ML-r2SCAN with HSE06's shift predicts that amorphous Sb19Se34S47 (remark: a learned potential made the glass; this method failed a lab check) has an estimated optical band gap (Tauc) of 1.5 eV.